Compound  Method  Remark  Effective work function [eV]
Sb3Si/HfO2 gate stack  ML-DFT-r2SCAN  a learned potential made the glass; this method failed a lab check  4.41
SiTl on amorphous HfO2  ML-DFT-r2SCAN  a learned potential made the glass; this method failed a lab check  3.83